{"formula": "Ca3Ru", "sg": "Cmcm, no. 63", "xc": "ML-DFT-r2SCAN", "G [GPa]": 15.2}
{"formula": "LuFe2Se2", "sg": "Cmmm, no. 65", "xc": "ML-DFT-r2SCAN", "G [GPa]": 28.7}
{"formula": "Sr2Mg2OF6", "sg": "Fd-3m", "xc": "ML-DFT-r2SCAN", "G [GPa]": 51}
{"formula": "TaNbO5", "sg": "P-1, no. 2", "xc": "ML-DFT-r2SCAN", "G [GPa]": 69}
{"formula": "Ba6Ge2Bi", "sg": "Immm, no. 71", "xc": "ML-DFT-r2SCAN", "G [GPa]": 12.7}
{"formula": "BiNb2O7", "sg": "P1, no. 1", "xc": "ML-r²SCAN+rVV10", "G [GPa]": 60}
{"formula": "In6SiWO14", "sg": "P4/mmm", "xc": "ML-DFT-r2SCAN", "G [GPa]": 75}
{"formula": "NdYSi2", "sg": "Pmmn, no. 59", "xc": "ML-DFT-r2SCAN", "G [GPa]": 59}
{"formula": "KLiPaSe3", "sg": "Cmcm", "xc": "ML-r²SCAN+rVV10", "G [GPa]": 18.1}
{"formula": "Mg2CaV2O8", "sg": "R-3m, no. 166", "xc": "ML-DFT-r2SCAN", "G [GPa]": 54}
{"formula": "Li3Bi7S9Cl6", "sg": "P-1, no. 2", "xc": "ML-DFT-r2SCAN", "G [GPa]": 15.2}
{"formula": "Dy2Ru3Ga9", "sg": "Cmcm", "xc": "ML-DFT-r2SCAN", "G [GPa]": 73}